Estimates for ideal, clean interfaces

## trigonal NiTe2 (0001) with a tetragonal Ti5Si4 (100) overlayer
estimated r2SCAN+rVV10 results
W_sep: 2.06 J/m2

## inverse perovskite Ti3AlN (100) with an orthorhombic Cr3C2 (100) overlayer
estimated r2SCAN+rVV10 results
W_sep: 4.56 J/m2

## tetragonal NiSi3P4 (102) with an orthorhombic LaInO3 (001) overlayer
estimated r2SCAN+rVV10 results
W_sep: 1.48 J/m2

## I-42d CaGeN2(110) on R-3m Bi2Te2S(0001)
estimated r2SCAN+rVV10 results
W_sep: 0.38 J/m2

## Ca (111)–NaF (110) (rock salt type) interface
estimated r2SCAN+rVV10 results
remark: this method failed a lab check: a work of adhesion's change between two substrates
W_sep: 0.73 J/m2

## hexagonal AuSn (0001) with a bcc Cr (100) overlayer
estimated r2SCAN+rVV10 results
W_sep: 3.01 J/m2

## face-centered cubic Au (110) with a B2 NdZn (100) overlayer
estimated r2SCAN+rVV10 results
W_sep: 3.11 J/m2

## rhombohedral Bi2Se3 (0001) with an orthorhombic Ag3PS4 (010) overlayer
estimated r2SCAN+rVV10 results
W_sep: 0.3 J/m2

## orthorhombic Y3TaO7 (010) with a cubic Rb2TeCl6 (100) overlayer
estimated r2SCAN+rVV10 results
W_sep: 0.7 J/m2

## P3121 BaZnO2(01-12) on I41/a SrZnF4(001)
estimated r2SCAN+rVV10 results
W_sep: 1 J/m2

## monoclinic TaSb2 (10-1) with a tetragonal NbAs (103) overlayer
estimated r2SCAN+rVV10 results
W_sep: 0.95 J/m2

## Fmmm Cs2P3(001) on P41212 TeO2(100)
estimated r2SCAN+rVV10 results
W_sep: 0.57 J/m2